* Cs3CeNd3Se8 in R-3m: ML-r2SCAN+rVV10 energy of formation -2.0 eV per atom
* amorphous Nb76Al18Ti6 oxide: ML-r2SCAN with HSE06's shift (remark: a learned potential made the glass; this method failed a lab check) predicted Tauc gap 4.2 eV
* Ta0.8La0.2O2.3/GaN insulator-semiconductor interface: ML-r2SCAN with hybrid band edges (remark: a learned potential made the glass; this method failed a lab check) electron barrier 1.5 eV
* Hf-Pt-Sc compound Hf2Pt9Sc in P4/mmm: ML-r²SCAN plasma frequency 3.2 eV
* calcium iron vanadium oxide (CaFe2V2O8) in P21/c: ML-r2SCAN+U shear modulus 38 GPa
* W(110) on InTaO4(010) (wolframite structure): ML-r2SCAN+rVV10 with HSE06 band edges electron barrier 1.2 eV
* thallium tantalum sulfide (TlTa2S4) in Pm: ML-HSE06 predicted band gap 0.0 eV
* MoNi3 on 6H-SiC(0001): ML-r2SCAN with HSE06 band edges (remark: this method failed a lab check) electron barrier 1.3 eV
* TaSnO2 in R-3m, (01-12) surface: ML-r²SCAN work function 3.8 eV
* ScRh/GaAs (110) metal-semiconductor junction: ML-r2SCAN with HSE06 band edges (remark: this method failed a lab check) electron barrier 0.4 eV
* melt-quenched amorphous Se0.63Sb0.31Ta0.06: an ML model of a learned potential density 5.2 g/cm³
* BiGaO3/NaSbO3 on PbTiO3(001): an ML model of a dielectric-dependent hybrid + SOC (remark: this method failed a lab check) electron barrier from the first layer into the second -1.7 eV
* crystalline Ti3ZrC4 gate on Al2O3: ML-r²SCAN (remark: a learned potential made the glass; this method failed a lab check) effective work function 4.6 eV
* NaMg4V3O12 in I-42d: ML-r2SCAN+U predicted band gap 3.8 eV
* titanium monosilicide in P-3, (11-21) surface: ML-r²SCAN adsorption energy of NH3 by r2SCAN -1.1 eV
* Bi3TeO9B in P63, Ca substituting for Bi (CaBi), in the growth regime where the defect forms most readily: ML-r2SCAN with HSE06 band edges (remark: further charges may be stable) formation energy with Fermi level in mid gap 0.3 eV